Machine-learning estimates, not calculations

formula  functional  W_sep [J/m^2]
R3m GeTe(11-20) on Pnma YF3(010)  ML-estimated r2SCAN+rVV10  0.26